# Values estimated by a neural network

* triclinic Ag2ZnGeSe2S2 in P1, triclinic, neutral sulfur-site vacancy, S-rich: ML-r²SCAN defect formation energy 1.94 eV
* AgCdGaSiP2S2 in P-421m, neutral S vacancy, S-rich: ML-r²SCAN defect formation energy 2.55 eV